Surrogate-model predictions

{"formula": "cation-ordered rock-salt lithium orthoniobate (100) with a cubic dititanium carbide (100) overlayer", "xc": "surrogate r2SCAN+rVV10", "remark": "this method failed a lab check: work of separation", "work of separation [J/m²]": 2.5}
{"formula": "hexagonal zirconium(10-10) with a rhombohedral trinickel diselenide (10-11) overlayer", "xc": "surrogate r2SCAN+rVV10", "work of separation [J/m²]": 3.2}
{"formula": "rhombohedral thorium(IV) nitride (0001) with an orthorhombic Cu2SnTe3(101) overlayer", "xc": "surrogate r2SCAN+rVV10", "remark": "this method failed a lab check: work of separation", "work of separation [J/m²]": 0.9}
{"formula": "orthorhombic dimolybdenum carbide (010) with a monoclinic Ta2Te3(20-1) overlayer", "xc": "surrogate r2SCAN+rVV10", "work of separation [J/m²]": 1.7}
{"formula": "Mg(0001) on PdCoO2(01−11) (delafossite structure)", "xc": "surrogate r2SCAN+rVV10", "remark": "this method has passed no lab check, and failed one on pairs that react", "work of separation [J/m²]": 3.2}
{"formula": "Pm-3m Cu3Au(111) on Pnma LaGaO3(110)", "xc": "surrogate r2SCAN+rVV10", "remark": "this method failed a lab check: work of separation", "work of separation [J/m²]": 0.9}
{"formula": "orthorhombic RuGa2(111) with a monoclinic alumina(100) overlayer", "xc": "surrogate r2SCAN+rVV10", "work of separation [J/m²]": 0.5}
{"formula": "tin(100) deposited on titanium disilicide (111) (C49 structure)", "xc": "surrogate r2SCAN+rVV10", "remark": "this method has passed no lab check, and failed one on pairs that react", "work of separation [J/m²]": 1.2}
{"formula": "cubic LaPt2(111) with a L12 VIr3(110) overlayer", "xc": "surrogate r2SCAN+rVV10", "work of separation [J/m²]": 4.1}
{"formula": "cubic zirconia(110) with a cubic lanthanum monoselenide (100) overlayer", "xc": "surrogate r2SCAN+rVV10", "remark": "this method failed a lab check: work of separation", "work of separation [J/m²]": 1.2}
{"formula": "tetragonal Sr2ZnN2(001) with a rhombohedral Zr3O(10-11) overlayer", "xc": "surrogate r2SCAN+rVV10", "remark": "this method failed a lab check: work of separation", "work of separation [J/m²]": 1.8}
{"formula": "cadmium(0001) deposited on dinickel silicide (101) (Co2Si structure)", "xc": "surrogate r2SCAN+rVV10", "remark": "this method has passed no lab check, and failed one on pairs that react", "work of separation [J/m²]": 2}
{"formula": "cubic thallium hexachloroplatinate (110) with a cubic titanium cobalt antimonide (110) overlayer", "xc": "surrogate r2SCAN+rVV10", "work of separation [J/m²]": 1.6}
{"formula": "trigonal IrGe4(10-11) with a tetragonal titanium hydride (112) overlayer", "xc": "surrogate r2SCAN+rVV10", "work of separation [J/m²]": 1.7}
{"formula": "Fd-3m ZrW2(110) on P63/mmc Ti2AlC(0001)", "xc": "surrogate r2SCAN+rVV10", "work of separation [J/m²]": 4.3}
{"formula": "Pm-3m LaPb3(100) on Cmcm Pd3Te2(010)", "xc": "surrogate r2SCAN+rVV10", "work of separation [J/m²]": 1.9}
{"formula": "orthorhombic AlGaN2(010) [wurtzite (10-10)] with an orthorhombic Ti3B4(001) overlayer", "xc": "surrogate r2SCAN+rVV10", "remark": "this method failed a lab check: work of separation", "work of separation [J/m²]": 2.6}
{"formula": "fcc palladium(110) with a D022 NbGa3(001) overlayer", "xc": "surrogate r2SCAN+rVV10", "work of separation [J/m²]": 4.1}
{"formula": "rhombohedral KHoS2(0001) with a hexagonal dysprosium(0001) overlayer", "xc": "surrogate r2SCAN+rVV10", "remark": "this method failed a lab check: work of separation", "work of separation [J/m²]": 1}
{"formula": "L10 platinum manganese (101) with a L10 NbIr(101) overlayer", "xc": "surrogate r2SCAN+rVV10", "work of separation [J/m²]": 4.4}
{"formula": "6H SiC(0001)A on P-3m1 ZrS2(0001)", "xc": "surrogate r2SCAN+rVV10", "work of separation [J/m²]": 0.9}
{"formula": "orthorhombic platinum dioxide (010) with a half-Heusler TaRuSb(110) overlayer", "xc": "surrogate r2SCAN+rVV10", "work of separation [J/m²]": 4.3}
{"formula": "CsCl-type NdCd(100) with an α-Pt2Si(100) overlayer", "xc": "surrogate r2SCAN+rVV10", "work of separation [J/m²]": 3.6}
{"formula": "B2 TiRe(110) with an orthorhombic iron carbide (010) overlayer", "xc": "surrogate r2SCAN+rVV10", "work of separation [J/m²]": 5}
{"formula": "P63/mmc Nb2GaC(0001) on F-43m ZnSe(111)A", "xc": "surrogate r2SCAN+rVV10", "remark": "this method failed a lab check: work of separation", "work of separation [J/m²]": 2.3}
{"formula": "chromium(110) deposited on MoSi-terminated trimolybdenum silicide (001) (A15 structure)", "xc": "surrogate r2SCAN+rVV10", "remark": "this method has passed no lab check, and failed one on pairs that react", "work of separation [J/m²]": 4.6}
{"formula": "Fm-3m VN(100) on P21/m ZrTe3(001)", "xc": "surrogate r2SCAN+rVV10", "work of separation [J/m²]": 0.8}
{"formula": "P63/mmc Mg(10-11) on Ibam SiS2(110)", "xc": "surrogate r2SCAN+rVV10", "remark": "this method failed a lab check: work of separation", "work of separation [J/m²]": 0.2}
{"formula": "tetragonal InGaAs2(001) [zincblende (100)] with a cubic titanium nitride (100) overlayer", "xc": "surrogate r2SCAN+rVV10", "remark": "this method failed a lab check: work of separation", "work of separation [J/m²]": 1.1}
{"formula": "hexagonal magnesium(10-10) with an α-MoGe2(001) overlayer", "xc": "surrogate r2SCAN+rVV10", "work of separation [J/m²]": 2.2}
{"formula": "lead(111) deposited on tantalum(V) nitride (110) (pseudobrookite structure)", "xc": "surrogate r2SCAN+rVV10", "remark": "this method failed its lab check", "work of separation [J/m²]": 0.8}
{"formula": "fcc copper(100) with a cubic LaPb3(110) overlayer", "xc": "surrogate r2SCAN+rVV10", "work of separation [J/m²]": 1.9}